Formula & Symmetry & Theory & Vibrational free energy (600 K) [meV/atom] \\
\hline
monoclinic intermetallic La₂Au₅ & P2₁/m & ML-r2SCAN+rVV10 & -271 \\
CaHgTe2 & P-421m & ML-r2SCAN+rVV10 & -256 \\
rhombohedral potassium mercury phosphide (K₄HgP₂) & R3̄m & ML-r2SCAN+rVV10 & -215 \\
rhombohedral Zn₂Si₂Se₆ & R3̄ & ML-r2SCAN+rVV10 & -162 \\
monoclinic B₂Be₂O₅ & C2/c & ML-r2SCAN meta-GGA & 77 \\
trigonal strontium calcium vanadium fluoride (SrCaVF₆) & P312 & ML-r2SCAN+U & -106 \\
rhombohedral iron tin germanide (Fe₁₃Sn₂Ge) & R3̄ & ML-r2SCAN meta-GGA & -134 \\
tetragonal BaLaSbO₅ & I4/mmm & ML-r2SCAN meta-GGA & -83 \\
RhSiS & P21/c & ML-r2SCAN meta-GGA & -68 \\
cubic intermetallic SrCaAuBa & F4̄3m & ML-r2SCAN+rVV10 & -279 \\
Ni5Ge3 & P-62m & ML-r2SCAN meta-GGA & -142 \\
Ac3Gd5O12 & Ia-3d & ML-r2SCAN meta-GGA & -101 \\
rhombohedral titanium vanadium carbide (Ti₃VC₄) & R3̄m & ML-r2SCAN meta-GGA & 3 \\
orthorhombic calcium nickel oxide (Ca₃Ni₂O₅) & Immm & ML-r2SCAN+U & -53 \\
monoclinic intermetallic LuTiSc₆ & Pm & ML-r2SCAN+rVV10 & -161 \\
orthorhombic Cu₂CdSnTe₂S₂ & Fmm2 & ML-r2SCAN+rVV10 & -193 \\
tetragonal sodium thallium telluride (NaTlTe) & P4/nmm & ML-r2SCAN meta-GGA & -279 \\
hexagonal Eu₄OCl₆ & P6₃mc & ML-r2SCAN+rVV10 & -185 \\
MgAu2F12 & P-4m2 & ML-r2SCAN meta-GGA & -85 \\
monoclinic La₂O₂(O₂) & C2/m & ML-r2SCAN meta-GGA & -83 \\
hexagonal RbPuMgAgCl₉ & P6₃/mmc & ML-r2SCAN+U+rVV10 & -196 \\
Sr2YGaO5 & P63/m & ML-r2SCAN+U & -81 \\
monoclinic zinc iron sulfide (ZnFe₃S₄) & Cm & ML-r2SCAN meta-GGA & -126 \\
tetragonal indium molybdenum iodide (In₂Mo₃I₈) & I4̄2m & ML-r2SCAN+U+rVV10 & -255 \\